an I9K3Sc2(11-23) slab in R-3c, no. 167 (from the bulk band edges) was studied in ML-r²SCAN+rVV10, where its ionisation energy equals 6.18 eV.

Within ML-r2SCAN meta-GGA, a K2Mo2O7(1 -1 1) slab in P-1, no. 2 (from the bulk band edges) is found to have an ionisation energy of 7.26 eV.

The (1 0 0) surface of paracostibite (CoSSb) (from the bulk band edges) was studied in ML-HSE06 hybrid DFT, where its ionisation energy equals 5.40 eV.

a FeNiO4V(0 0 1) slab in Imma, no. 74 (from the bulk band edges) was studied in ML-r²SCAN+U, where its ionisation energy equals 5.11 eV.

a Ge2O18Te3TiZn3(1 -1 0) slab in P-1, no. 2 (from the bulk band edges) was studied in ML-HSE06 hybrid DFT, where its ionisation energy equals 8.90 eV.

Within ML-r2SCAN meta-GGA, a GeK2O2S(1 0 -1) slab in C2/m, no. 12 (from the bulk band edges) is found to have an ionisation energy of 4.61 eV.

Within ML-HSE06 hybrid DFT, a BeBi2Mg2(0001) slab in P-3m1, no. 164 (from the bulk band edges) is found to have an ionisation energy of 3.88 eV.

The (100) surface of CaGeP2 in I-42d (from the bulk band edges) was studied in ML-HSE06 hybrid DFT, where its ionisation energy equals 4.70 eV.

Within ML-HSE06 hybrid DFT, a cation-ordered orthorhombic N2TiZn(1 0 0) slab (from the bulk band edges) is found to have an ionisation energy of 5.15 eV.

Within ML-HSE06 hybrid DFT, an Al2Te3(1 0 -1) slab in P21/m, no. 11 (from the bulk band edges) is found to have an ionisation energy of 5.51 eV.

Within ML-HSE06 hybrid DFT, a MgO(0 0 1) slab in P4/nmm, no. 129 (from the bulk band edges) is found to have an ionisation energy of 5.92 eV.

Within ML-r2SCAN meta-GGA, the (51-1) surface of In2Al3As5 in C2 (from the bulk band edges) is found to have an ionisation energy of 5.38 eV.